Estimates only: a machine-learned model predicted what each named method would give, and no value below is a calculation or measurement. Some random noise has been added.

Our ML-estimated r2SCAN estimate of the relaxed separation energy per unit area for a film of Au(111) on rhenium trioxide-type ReO3(110) with S at a coverage of 1 ML at the interface (remark: not checked against measurements) is 0.3 J/m2.
Applied to Pd(001) on ZrO2(101) (tetragonal zirconia structure) with Cl at 3.3 atoms per nm² trapped beneath the film (remark: not checked against measurements), ML-estimated r2SCAN gives the relaxed separation work as 0.1 J/m2.
Note that the ML-estimated HSE06 interstitial binding energy (relative to the existing neutral cluster and a distant neutral interstitial, positive if bound) for the defect in Ge made by adding the Cu_i defect to the vacancy-centred AlV cluster is 3.0 eV.
For reference, the ML-estimated HSE06 pair binding energy (neutral charge states, negative if unbound) for one Zr atom in an interstitial position adjacent to substitutional F on the Ge site in SiGe, ordered as zinc blende (the real alloy is random) is 2.88 eV.
Evaluating the relaxed film-substrate work of separation for Ir(111) on Al2O3(01-12) (corundum structure) with 13.4 atoms of O per square nanometre trapped beneath the film (remark: this method failed a lab check: a work of adhesion's change between two substrates) with ML-estimated r2SCAN+rVV10 gives about 1.00 J/m2.
What does ML-estimated r2SCAN+rVV10 give for the relaxed separation work (lower of the values for leaving the impurity on the film or on the substrate) of NiAl(110)/baddeleyite-type HfO2(111) with 6.8 atoms/nm² of S between film and substrate (remark: this method failed a lab check: a work of adhesion's change between two substrates)? 0.94 J/m2.
